Estimated by a model fitted to DFT

Formula; Space group; System; Functional; Remark; Result
corundum (Al₂O₃); -; substitutional In impurity at the Al site next to interstitial H; surrogate HSE06; -; binding energy (positive if they attract) (In_Al(0) + H_i(+1) → In_Al–H_i(+1)) 0.15 eV
MgO; Fm3̄m; migration of the Nb_{Mg}–V_{Mg} pair, rock-salt, q=+1; ML-r2SCAN; -; migration barrier 3.54 eV
h-BN; P6₃/mmc; substitutional Mo impurity at the B site next to a N vacancy; surrogate HSE06; -; binding energy (positive if they attract) (Mo_B(0) + v_N(+1) → Mo_B–v_N(+1)) 3.92 eV
cubic O₃Y₂; -; substitutional La impurity at the Y site next to a substitutional Se impurity at the O site; ML-HSE06; -; binding energy (positive if they attract) (La_Y(-1) + Se_O(-1) → La_Y–Se_O(-2)) 0.35 eV
Pt; Fm3̄m; migration of the Zr_{Pt}–V_{Pt} pair, fcc; ML-estimated r2SCAN; -; migration barrier 1.5 eV
wurtzite GaN; P6₃mc; substitutional B impurity at the Ga site next to a substitutional Te impurity at the N site; estimated HSE06; -; binding energy (positive if they attract) (B_Ga(0) + Te_N(+1) → B_Ga–Te_N(+1)) 1.21 eV
diamond (C); -; Si on a lattice site next to Sn on a lattice site; ML-estimated HSE06; -; binding energy (positive if they attract) (Si_C(0) + Sn_C(0) + h⁺ → Si_C–Sn_C(+1)) -2 eV
S₂W; P6₃/mmc; interstitial Re (Reᵢ) diffusion, bulk 2H, q=+3; ML-estimated r2SCAN; -; migration barrier 1.31 eV
m-HfO₂; -; interstitial F next to interstitial Na; estimated HSE06; shallow levels aren't counted; transition level above valence band (+1/0) 1.06 eV
4H-CSi; -; substitutional S impurity at the C site next to a substitutional Zn impurity at the Si site; ML-HSE06; -; binding energy (positive if they attract) (between neutral defects) 6.61 eV
hexagonal La₂O₃; P3̄m1; substitutional Ni impurity at the La site next to an O vacancy; surrogate HSE06; -; binding energy (positive if they attract) (Ni_La(0) + v_O(+2) → Ni_La–v_O(+2)) 0.64 eV
InGaZnO4; P2/m; As on Zn's site next to K on Ga's site, an ordered alloy; ML-HSE06; -; binding energy (positive if they attract) (As_Zn(+3) + K_Ga(-1) → As_Zn–K_Ga(+2)) 1.44 eV
FOY; R3̄m; interstitial Se (Seᵢ) diffusion, rhombohedral, q=0; estimated r2SCAN; -; migration barrier 1.28 eV
zinc-blende AlAs; -; substitutional B impurity at the Al site next to a substitutional Sr impurity at the Al site; ML-HSE06; -; binding energy (positive if they attract) (between neutral defects) 0.54 eV
rutile O₂Sn; -; substitutional Cd impurity at the Sn site next to a substitutional La impurity at the Sn site; ML-HSE06; -; binding energy (positive if they attract) (Fermi level at the conduction band's bottom) -0.67 eV
Si-I; -; Ag on a lattice site next to interstitial Mn; surrogate HSE06; shallow levels aren't counted; transition level above valence band (0/-1) 0.97 eV